Surrogate-model predictions for possibly hypothetical materials:

With ML-r²SCAN, we obtain for a-SiO2/(Ba,Sr)Ox/a-HfO2 (Ba:Sr = 50:50 in the interlayer) (remark: a learned potential made the glass; this method failed a lab check; the HfO2 is largely crystalline) a gate threshold voltage shift of -1.29 V.
Calculations on a-SiO2/(Nb,W)Ox/a-HfO2 (Nb:W = 50:50 in the interlayer) with ML-r²SCAN (remark: a learned potential made the glass; this method failed a lab check; the HfO2 is largely crystalline) yield a gate threshold voltage shift of -0.22 V.
Calculations on a-SiO2/(Mg,Na)Ox/a-HfO2 (Mg:Na = 75:25 in the interlayer) with ML-r²SCAN (remark: a learned potential made the glass; this method failed a lab check; the HfO2 is largely crystalline) yield a gate threshold voltage shift of -0.75 V.
Calculations on a-SiO2/(Al,Zr)Ox/a-HfO2 (Al:Zr = 50:50 in the interlayer) with ML-r²SCAN (remark: a learned potential made the glass; this method failed a lab check; the HfO2 is largely crystalline) yield a gate threshold voltage shift of 0.04 V.
With ML-r²SCAN, we obtain for amorphous SiO2/HfO2 with a mixed-oxide dipole layer (50% Al, 50% Ti, 3.6×10¹⁴ cations/cm²) (remark: a learned potential made the glass; this method failed a lab check; the HfO2 is largely crystalline) a gate threshold voltage shift of 0.08 V.
Calculations on amorphous SiO2/HfO2 with an oxide layer of 50% Ge and 50% Sr with ML-r²SCAN (remark: a learned potential made the glass; this method failed a lab check; the HfO2 is largely crystalline) yield a gate threshold voltage shift of -0.63 V.
With ML-r²SCAN, we obtain for amorphous SiO2/HfO2 with an oxide layer of Ac (remark: a learned potential made the glass; this method failed a lab check; the HfO2 is largely crystalline) a gate threshold voltage shift of -0.60 V.
Calculations on an amorphous SiO2/HfO2 gate stack with 10.9×10¹⁴ cations/cm² in its WO_x dipole layer with ML-r²SCAN (remark: a learned potential made the glass; this method failed a lab check; the HfO2 is largely crystalline) yield a gate threshold voltage shift of -0.22 V.
Calculations on amorphous SiO2/HfO2 with a mixed-oxide dipole layer (50% Si, 50% Ta, 3.6×10¹⁴ cations/cm²) with ML-r²SCAN (remark: a learned potential made the glass; this method failed a lab check; the HfO2 is largely crystalline) yield a gate threshold voltage shift of -0.19 V.
With ML-r²SCAN, we obtain for a-SiO2/(Li,Tm)Ox/a-HfO2 (Li:Tm = 50:50 in the interlayer) (remark: a learned potential made the glass; this method failed a lab check; the HfO2 is largely crystalline) a gate threshold voltage shift of -0.64 V.
With ML-r²SCAN, we obtain for a-SiO2/(Tb,Po)Ox/a-HfO2 (Tb:Po = 75:25 in the interlayer) (remark: a learned potential made the glass; this method failed a lab check; the HfO2 is largely crystalline) a gate threshold voltage shift of -0.70 V.
With ML-r²SCAN, we obtain for a-SiO2/(Ti,Mg)Ox/a-HfO2 (Ti:Mg = 75:25 in the interlayer) (remark: a learned potential made the glass; this method failed a lab check; the HfO2 is largely crystalline) a gate threshold voltage shift of -0.13 V.
With ML-r²SCAN, we obtain for a-SiO2/(Dy,Zr)Ox/a-HfO2 (Dy:Zr = 50:50 in the interlayer) (remark: a learned potential made the glass; this method failed a lab check; the HfO2 is largely crystalline) a gate threshold voltage shift of -0.23 V.
Calculations on a-SiO2/(B,Pm)Ox/a-HfO2 (B:Pm = 75:25 in the interlayer) with ML-r²SCAN (remark: a learned potential made the glass; this method failed a lab check; the HfO2 is largely crystalline) yield a gate threshold voltage shift of -0.29 V.
Calculations on amorphous SiO2/HfO2 with an oxide layer of 75% Ti and 25% Zr with ML-r²SCAN (remark: a learned potential made the glass; this method failed a lab check; the HfO2 is largely crystalline) yield a gate threshold voltage shift of -0.07 V.
With ML-r²SCAN, we obtain for amorphous SiO2/HfO2 with a mixed-oxide dipole layer (50% Mg, 50% Sc, 10.9×10¹⁴ cations/cm²) (remark: a learned potential made the glass; this method failed a lab check; the HfO2 is largely crystalline) a gate threshold voltage shift of -0.26 V.
With ML-r²SCAN, we obtain for a-SiO2/(Tb,Zr)Ox/a-HfO2 (Tb:Zr = 50:50 in the interlayer) (remark: a learned potential made the glass; this method failed a lab check; the HfO2 is largely crystalline) a gate threshold voltage shift of -0.25 V.
Calculations on amorphous SiO2/HfO2 with an oxide layer of 75% P and 25% Y with ML-r²SCAN (remark: a learned potential made the glass; this method failed a lab check; the HfO2 is largely crystalline) yield a gate threshold voltage shift of -0.41 V.
With ML-r²SCAN, we obtain for amorphous SiO2/HfO2 with an oxide layer of 50% Ce and 50% Dy (remark: a learned potential made the glass; this method failed a lab check; the HfO2 is largely crystalline) a gate threshold voltage shift of -0.44 V.
With ML-r²SCAN, we obtain for an amorphous SiO2/HfO2 gate stack with 3.6×10¹⁴ cations/cm² in its AgO_x dipole layer (remark: a learned potential made the glass; this method failed a lab check; the HfO2 is largely crystalline) a gate threshold voltage shift of -0.95 V.
Calculations on a-SiO2/(V,In)Ox/a-HfO2 (V:In = 75:25 in the interlayer) with ML-r²SCAN (remark: a learned potential made the glass; this method failed a lab check; the HfO2 is largely crystalline) yield a gate threshold voltage shift of -0.18 V.
With ML-r²SCAN, we obtain for amorphous SiO2/HfO2 with a mixed-oxide dipole layer (50% Al, 50% Ho, 3.6×10¹⁴ cations/cm²) (remark: a learned potential made the glass; this method failed a lab check; the HfO2 is largely crystalline) a gate threshold voltage shift of -0.15 V.
Calculations on amorphous SiO2/HfO2 with a mixed-oxide dipole layer (50% Cs, 50% Ta, 10.9×10¹⁴ cations/cm²) with ML-r²SCAN (remark: a learned potential made the glass; this method failed a lab check; the HfO2 is largely crystalline) yield a gate threshold voltage shift of -1.19 V.
Calculations on amorphous SiO2/HfO2 with an oxide layer of 50% Li and 50% Sr with ML-r²SCAN (remark: a learned potential made the glass; this method failed a lab check; the HfO2 is largely crystalline) yield a gate threshold voltage shift of -1.05 V.